# Values estimated by a neural network (not simulated directly)

At the ML-r2SCAN level, the neutral carbon vacancy in Pd2Cr2TiC (space group P4/n) (C-rich regime) shows a total moment difference (final − initial) of 0.8 μB. According to ML-r2SCAN, a neutral Ni vacancy in Ni2Zn3Si (space group Fd-3m) (Ni-rich) has a total moment difference (final − initial) of 0.0 μB. At the ML-r2SCAN level, the neutral sulfur vacancy in V2CdS4 (space group I4_122) (S-rich regime) shows a total moment difference (final − initial) of 1.4 μB. At the ML-r2SCAN level, the neutral phosphorus vacancy in GdP7O19 (space group P-6c2) (P-rich regime) shows a total moment difference (final − initial) of 0.5 μB. At the ML-r2SCAN level, the neutral iron vacancy in Co4Fe3 (space group Immm) (Fe-rich regime) shows a total moment difference (final − initial) of -2.7 μB. According to ML-r2SCAN, a neutral Co vacancy in Ca2Co12Sb7 (space group P-6) (Co-rich) has a total moment difference (final − initial) of -1.2 μB. At the ML-r2SCAN level, a neutral Po vacancy in Mn2HfPo4 (space group P4122) (Po-rich) shows a total moment difference (final − initial) of 0.0 μB. At the ML-r2SCAN level, the neutral aluminum vacancy in Al3ScAs4 (space group P-1) (Al-rich regime) shows a total moment difference (final − initial) of 1.1 μB.